{"formula": "(10-11)-oriented RbZnAs surface", "sg": "P-6m2", "xc": "ML-r2SCAN+rVV10", "specific surface energy [J m⁻²]": 0.6}
{"formula": "(010)-oriented La4C7 surface", "sg": "P2_1/c", "case": "from the bulk band edges", "xc": "ML-DFT (r2SCAN)", "ionization potential [eV]": 3.0}
{"formula": "Tc3Rh/a-HfO2 interface", "xc": "ML-DFT (r2SCAN)", "remark": "a learned potential made the glass", "W_sep (unrelaxed) [J m⁻²]": 2.3}
{"formula": "Sr3GeI2", "sg": "C2/m", "xc": "ML-hybrid DFT (HSE06)", "estimated band-gap energy [eV]": 0.8}
{"formula": "V3TeI4Cl3", "sg": "Cm", "xc": "ML-r2SCAN+U+rVV10", "m_h [m₀]": 2.8}
{"formula": "Pm-3m TbMg(110) on C2221 Y3TaO7(110), fit 2", "xc": "ML-r2SCAN+rVV10", "remark": "this method failed a lab check", "interfacial work of separation [J m⁻²]": 1.8}
{"formula": "(110)-oriented Cs3YBiSb surface", "sg": "Pccm", "case": "from the bulk band edges", "xc": "ML-r2SCAN+rVV10", "ionization potential [eV]": 2.1}
{"formula": "La2Ir3AgSb4", "sg": "Pmc2_1", "xc": "ML-DFT (r2SCAN)", "B_0 [GPa]": 119}